Mg9RhPd2 [P4/mmm, #123] | ML-r²SCAN | density: 4.13 g/cm³
film of La(111) on CoSi2(110) (fluorite type) | ML-r2SCAN+rVV10 (remark: this method failed a lab check) | contact angle: 0 degrees
AuFePtGe2 [I-4m2, #119] | ML-r²SCAN | interband ε2 (1.5 eV): 31.6
AuHgCl2Br [I4/mmm, #139] | ML-r2SCAN+rVV10 shifted to the HSE06 gap | refractive index at 589 nm: 2.31